compound & symmetry & theory & remark & result \\
\hline
crystalline TaC deposited on a-Al$_{2}$O$_{3}$, with 7 interfacial O atoms per nm² & - & ML-r2SCAN & a learned potential made the glass; this method failed a lab check & effective work function 4.41 eV \\
HfTl$_{2}$O$_{5}$ & Cmm2 & an ML model of an optimally tuned hybrid with spin-orbit coupling & - & predicted band gap 1.95 eV \\